# Predictions of a model fitted to DFT for real and hypothetical materials

ML-r²SCAN predicts that K2Ca2P6O18·2H2O (space group P2_1/c, monoclinic) has an electron effective mass m* of 0.54 m_e.
ML-r²SCAN gives potassium tetrafluoroaluminate (KAlF4) (space group P4/mbm, tetragonal) an electron effective mass m* of 0.56 m_e.
ML-r2SCAN+rVV10 gives Rb3Ba2US6 (space group C2/m) an electron effective mass m* of 8.2 m_e.
ML-r2SCAN+rVV10 predicts that Rb2PoBr2At4 (space group I4/m, tetragonal) has an electron effective mass m* of 0.37 m_e.
ML-r²SCAN predicts that Tb3In5O12 (space group P2_1/m, monoclinic) has an electron effective mass m* of 0.33 m_e.
ML-r2SCAN+rVV10 predicts that Co8H12Ti2O6 (space group P2_1/c, monoclinic) has an electron effective mass m* of 7.0 m_e.
ML-r²SCAN predicts that SnZn(AsO4)(OH) (space group Pnma, orthorhombic) has an electron effective mass m* of 0.46 m_e.
ML-r2SCAN+rVV10 gives ZnAlPS (space group Pmc21) an electron effective mass m* of 0.39 m_e.
ML-r2SCAN+rVV10 predicts that Li2MgF4 (space group I4/mmm) has an electron effective mass m* of 0.64 m_e.
ML-r²SCAN gives ZnBeSe2 (space group P3_121, trigonal) an electron effective mass m* of 0.33 m_e.
ML-r²SCAN predicts that La3Ge6N11 (space group P4bm) has an electron effective mass m* of 1.40 m_e.
ML-r2SCAN+rVV10 gives KLiAgSbS4 (space group P-42_1m, tetragonal) an electron effective mass m* of 0.53 m_e.
ML-r2SCAN+rVV10 gives CsBiSnTe3 (space group P21/m) an electron effective mass m* of 0.29 m_e.
ML-HSE06 with spin-orbit coupling where it matters, over all directions predicts that Zn3In6Si9N20 (space group Cm, monoclinic) has an electron effective mass m* of 0.34 m_e.
ML-r2SCAN+rVV10 gives Cs3AgI4 (space group Pm-3m, cubic) an electron effective mass m* of 0.36 m_e.
ML-r²SCAN gives Lu2Mg3O6 (space group Cmc2_1, orthorhombic) an electron effective mass m* of 0.43 m_e.